A fitted model's guesses for possibly hypothetical materials (not first-principles results)

orthorhombic Ca3Ir2Ni6Zn3 (space group No. 62)
functional: ML-DFT (r2SCAN)
Im ε_inter at ħω = 1 eV: 42.2

triclinic C16H32O4 (space group No. 2)
functional: ML-r2SCAN+SOC
linear spin-splitting coefficient of the conduction band: 0.0000 eV Å

Fm-3m CsF(110) on P63/mmc WSe2(0001)
functional: ML-r2SCAN+rVV10 with HSE06 band edges
band offset CBM(CsF) − CBM(WSe2): 3.91 eV

monoclinic Ba2BiO6Sb
functional: ML-hybrid DFT (HSE06)
refractive index: 2.15

orthorhombic AlSb2Tm3 (space group No. 65)
functional: ML-DFT (r2SCAN)
position of the lowest plasmon resonance: 15.1 eV

tetragonal AlMgRh2 (space group No. 123)
functional: ML-DFT (r2SCAN)
Im ε_inter at ħω = 0.75 eV: 18.5

cubic LaSn5 (space group No. 216)
functional: ML-DFT (r2SCAN)
Im ε_inter at ħω = 1 eV: 73

triclinic Na2O2S2U (space group No. 2)
functional: ML-r2SCAN shifted to the HSE06 gap+SOC
long-wavelength refractive index: 2.23

hexagonal DyInPt2 (space group No. 194)
functional: ML-DFT (r2SCAN)
mass density: 13.8 g/cc

rhombohedral Ac2N6P2Ti (space group No. 166)
functional: ML-r2SCAN shifted to the HSE06 gap
birefringence at 589 nm: 0.142

trigonal Cl32CsFe8Mn4Rb3 (space group No. 156)
functional: ML-DFT (r2SCAN)
magnetic transition temperature from mean-field theory (MFT): 219 K

monoclinic BaSbTe4Zn (space group No. 5)
functional: ML-hybrid DFT (HSE06)
bandgap calculated with spin–orbit coupling (SOC): 0.81 eV

CH3KN2O (space group Pbca)
functional: ML-r2SCAN+rVV10
m*_DOS (electrons): 0.69 mₑ

rhombohedral CrF6Mg (space group No. 148)
functional: ML-r2SCAN+U
electron m* (∥ c): 9.3 mₑ

triclinic Ni2RhTe4 (space group No. 2)
functional: ML-DFT (r2SCAN)
Im ε_inter at ħω = 2 eV: 17.6

tetragonal Br5Mn2Tl (space group No. 140)
functional: ML-r2SCAN and r2SCAN+rVV10
max. polar LO freq.: 220 cm-1

tetragonal AlCl6Rb3 (space group No. 142)
functional: ML-r2SCAN+rVV10 shifted to the HSE06 gap
direct-transition absorption coefficient α(589 nm): 0.0 per μm

Mg3Ni4Zn4 (space group Immm)
functional: ML-DFT (r2SCAN)
reflectivity at 550 nm: 60.9 %

triclinic O48ReRu11 (space group No. 1)
functional: ML-r2SCAN+rVV10
E_CB2 − E_CB1: 0.06 eV

titanium nitride (001) bonded to Co-terminated cobalt monosilicide (111)
functional: ML-r2SCAN+rVV10
remark: this method failed a lab check
adhesion energy W_ad (capped at twice the metal's surface energy): 2.29 J m-2

rhombohedral Nb6PtSe2Zn (space group No. 146)
functional: ML-DFT (r2SCAN)
second-order elastic constant C12: 122 GPa

tetragonal GeSi7Ti32Zr8 (space group No. 82)
functional: ML-PBE0
mass density: 5.11 g/cc

MnTa2O6 (space group P42/mnm)
functional: ML-r2SCAN+U
phonon free energy at 100 K: 64.2 meV atom⁻¹

CaLaSb (space group P4/nmm)
functional: ML-r2SCAN+rVV10
bulk resistivity times mean free path along the axis where the product is largest: 134 ×10⁻¹⁶ Ω m²

cubic O9Pb2Ru3Y (space group No. 221)
functional: ML-r2SCAN+U
Im ε_inter at ħω = 0.5 eV: 17.9

Ba2Ag4NiIr (space group Amm2)
functional: ML-DFT (r2SCAN)
reflectivity at 650 nm: 51.9 %

tetragonal Be3MgS2Te4Zn2 (space group No. 121)
functional: ML-DFT (r2SCAN)
cell volume per atom: 22.9 Å^3/atom

orthorhombic O4Tm2Zn (space group No. 62), 300 K
functional: ML-DFT (r2SCAN)
percentage of κ_lat carried by phonon coherences: 6.7

tetragonal F2Mg (space group No. 136), interstitial H, at the chemical potential limit most favorable to the defect
functional: ML-r2SCAN with HSE06 band edges
remark: further charges may be stable
formation energy E_f of the defect with charge 0 for a Fermi level at the top of the valence band: 3.86 eV

monoclinic In5Rh3S12 (space group No. 12)
functional: ML-DFT (r2SCAN)
DOS-weighted average phonon frequency ω_av: 218 cm-1

monoclinic Cu3PdZn2 (space group No. 12)
functional: ML-DFT (r2SCAN)
second-order elastic constant C33: 219 GPa

monoclinic C4FeW3 (space group No. 12)
functional: ML-DFT (r2SCAN)
Im ε_inter at ħω = 0.5 eV: 52